Rough figures, taken from calculations and perturbed at random.

For reference, the approximate r2SCAN E_seg (relative to bulk Si₀.₇₅Ge₀.₂₅) for substitutional Bi on Ge or Si sites at the Si₀.₇₅Ge₀.₂₅/Si(110) interface (0.6·10¹⁴ at./cm²) (remark: the alloy is an ordered stand-in) is -0.02 eV.
The entry for H in an interfacial interstitial site of the Ge-on-Si(110) heterostructure (1.59·10¹⁴ at./cm²) records the approximate HSE06 interface segregation energy E_seg with respect to bulk Si as about 0.10 eV.
With exchange and correlation described by approximate r2SCAN, the interface segregation energy E_seg with respect to bulk Ge for Na in an interfacial interstitial site of the Ge-on-Si(110) heterostructure (0.8·10¹⁴ at./cm²) is 0.0 eV.
If approximate HSE06 is used for C in place of N at the interface of Al0.25Ga0.75N on GaN(0001) (2.85×10¹⁴ per cm²), the resulting E_seg (relative to bulk Al₀.₂₅Ga₀.₇₅N) is about -0.37 eV.
Q: What is the approximate r2SCAN interface segregation energy E_seg with respect to bulk Si for substitutional S on Ge or Si sites at the Si₀.₅Ge₀.₅/Si(110) interface (1.19·10¹⁴ at./cm²) (remark: the alloy is an ordered stand-in)? A: about -0.08 eV.
For the InAs/GaSb(001) heterojunction with an interfacial Mg_Ga defect (1.33·10¹⁴ at./cm²), the approximate r2SCAN E_seg (relative to bulk GaSb) is about -0.05 eV.
Approximate HSE06 E_seg (relative to bulk Si₀.₇₅Ge₀.₂₅) for interstitial Br at the Si/Si₀.₇₅Ge₀.₂₅(001) interface (1.66·10¹⁴ at./cm²) (remark: the alloy is an ordered stand-in): about -0.13 eV.
Question: For an interstitial Cl atom at the Si₀.₇₅Ge₀.₂₅-on-Si(001) interface (0.84·10¹⁴ at./cm²) (remark: the alloy is an ordered stand-in), what is the E_seg (relative to bulk Si₀.₇₅Ge₀.₂₅) in approximate r2SCAN? Answer: 0.0 eV.
The E_seg (relative to bulk Si₀.₅Ge₀.₅) for Bi in place of Ge or Si at the interface of Si0.5Ge0.5 on Ge(001) (1.55×10¹⁴ per cm²) (remark: the alloy is an ordered stand-in), according to approximate HSE06, is 0.0 eV.
Here the E_seg (relative to bulk Si₀.₅Ge₀.₅) for an interstitial Cl atom at the Si₀.₅Ge₀.₅-on-Si(001) interface (0.84·10¹⁴ at./cm²) (remark: the alloy is an ordered stand-in) is given by approximate r2SCAN as about 0.00 eV.
For the E_seg (relative to bulk GaN) of the Mg-on-Al or Mg-on-Ga substitutional defect at the interface of AlN on (0001) GaN (2.85·10¹⁴ at./cm²), approximate HSE06 yields 0.02 eV.
Applied to O in an interfacial interstitial site of the Ge-on-Si(001) heterostructure (1.69·10¹⁴ at./cm²) (remark: a nearly equal site gives another shift), approximate r2SCAN gives the interface segregation energy E_seg with respect to bulk Si as about -0.04 eV.
Entry for magnesium occupying germanium or silicon sites at the interface of silicon grown on (001)-oriented Si₀.₇₅Ge₀.₂₅ (1.66·10¹⁴ at./cm²) (remark: the alloy is an ordered stand-in): approximate r2SCAN E_seg (relative to bulk Si₀.₇₅Ge₀.₂₅) = 0.02 eV.
For substitutional As on Ge or Si sites at the Si₀.₅Ge₀.₅/Si(110) interface (1.19·10¹⁴ at./cm²) (remark: the alloy is an ordered stand-in), we find the approximate r2SCAN interface segregation energy E_seg with respect to bulk Si to be about 0.0 eV.
For the fluorine interstitial at the interface between In₀.₅Ga₀.₅P and the GaAs(001) substrate (1.56·10¹⁴ at./cm²), we find the approximate r2SCAN E_seg (relative to bulk GaAs) to be -0.31 eV.
[approximate HSE06] The E_seg (relative to bulk In₀.₅Ga₀.₅As) for F as an interstitial at the interface of In0.5Al0.5As on In0.5Ga0.5As(001) (1.44×10¹⁴ per cm²) is -0.79 eV.
